# ML estimates for known or invented materials (not first-principles results)

ML-DFT-r2SCAN run on Ta4W3 (R-3m, No. 166) finished: quasi-static Q_LSPR (−ε_1/ε_2) at 633 nm = 0.04
ML-DFT-r2SCAN run on Ca3CuRh6Fe4 (Imm2, No. 44) finished: quasi-static Q_LSPR (−ε_1/ε_2) at 633 nm = 0.15
ML-DFT-r2SCAN run on BaN4 (I4/mmm, No. 139) finished: quasi-static Q_LSPR (−ε_1/ε_2) at 633 nm = 2.00
ML-DFT-r2SCAN run on Sr2Cu4AlZn3 (P-4m2) finished: quasi-static Q_LSPR (−ε_1/ε_2) at 633 nm = 1.41
ML-DFT-r2SCAN run on Ga2Pd2Au15 (R-3m, No. 166) finished: quasi-static Q_LSPR (−ε_1/ε_2) at 633 nm = 0.88
ML-DFT-r2SCAN run on Ta3RhPt2 (P4/mmm) finished: quasi-static Q_LSPR (−ε_1/ε_2) at 633 nm = 0.09
ML-DFT-r2SCAN run on La2Au2Zn (P4/mbm) finished: quasi-static Q_LSPR (−ε_1/ε_2) at 633 nm = 0.67
ML-DFT-r2SCAN run on Y2TiNi12 (I4/m, No. 87) finished: quasi-static Q_LSPR (−ε_1/ε_2) at 633 nm = 0.26
ML-DFT-r2SCAN run on LaIn5Al (P4/mmm, No. 123) finished: quasi-static Q_LSPR (−ε_1/ε_2) at 633 nm = 0.91
ML-DFT-r2SCAN run on La3Y2Ca (Imm2) finished: quasi-static Q_LSPR (−ε_1/ε_2) at 633 nm = 0.44
ML-DFT-r2SCAN run on Ti5Sb2S (I4/mmm) finished: quasi-static Q_LSPR (−ε_1/ε_2) at 633 nm = 0.09
ML-DFT-r2SCAN run on In4Sn3 (R-3m, No. 166) finished: quasi-static Q_LSPR (−ε_1/ε_2) at 633 nm = 1.82
ML-DFT-r2SCAN run on MgIr3Si7 (R-3c, No. 167) finished: quasi-static Q_LSPR (−ε_1/ε_2) at 633 nm = 0.03
ML-DFT-r2SCAN run on Sr3Mg7Cd2 (Pm, No. 6) finished: quasi-static Q_LSPR (−ε_1/ε_2) at 633 nm = 1.21
ML-DFT-r2SCAN run on SnCu2Au8 (C2/m, No. 12) finished: quasi-static Q_LSPR (−ε_1/ε_2) at 633 nm = 1.18
ML-DFT-r2SCAN run on MgCoIr (Imma, No. 74) finished: quasi-static Q_LSPR (−ε_1/ε_2) at 633 nm = 0.22
ML-DFT-r2SCAN run on Mn3Ga (Immm) finished: quasi-static Q_LSPR (−ε_1/ε_2) at 633 nm = 0.06
ML-DFT-r2SCAN run on Fe6GaIr (P4/mmm, No. 123) finished: quasi-static Q_LSPR (−ε_1/ε_2) at 633 nm = 0.29
ML-DFT-r2SCAN run on Pd2Au4Al3Sb (P-4m2, No. 115) finished: quasi-static Q_LSPR (−ε_1/ε_2) at 633 nm = 0.59
ML-DFT-r2SCAN run on La2Ru2Fe5 (R-3m, No. 166) finished: quasi-static Q_LSPR (−ε_1/ε_2) at 633 nm = 0.08
ML-r2SCAN+rVV10 run on HfCdBi5P (P-62m, No. 189) finished: quasi-static Q_LSPR (−ε_1/ε_2) at 633 nm = 0.20
ML-DFT-r2SCAN run on Ba2AgZn (P4/mmm) finished: quasi-static Q_LSPR (−ε_1/ε_2) at 633 nm = 0.15
ML-DFT-r2SCAN run on CaAu2Ni (Fm-3m, No. 225) finished: quasi-static Q_LSPR (−ε_1/ε_2) at 633 nm = 0.57
ML-r2SCAN+rVV10 run on Sb3SeTe3 (P21/m, No. 11) finished: quasi-static Q_LSPR (−ε_1/ε_2) at 633 nm = 0.48